Machine-learning estimates, not calculations

formula	system	functional	remark	result
monoclinic HfO2	oxygen at a hafnium site next to interstitial iron	ML-HSE06	shallow levels aren't counted	thermodynamic charge transition level (+2/+1) from the valence band 2.2 eV
4H-SiC	Al substituting for C in the first coordination shell of P substituting for C	surrogate HSE06	shallow levels aren't counted	location of ε(+2/+1) above the valence band edge 0.52 eV
α-Al2O3	Li_Al-Sn_Al pair	surrogate HSE06	shallow levels aren't counted	transition level above valence band (+2/+1) 0.37 eV